Task: estimate the ML-r2SCANh result for ZrTcO4 (P-1, #2).
Answer: electronic part of the relative permittivity (ε_el) 6.28

Task: estimate the ML-r2SCAN result for Sr8Be3Se11 (Cc, #9).
Answer: electronic dielectric permittivity ε_el (r2SCAN meta-GGA) 5.00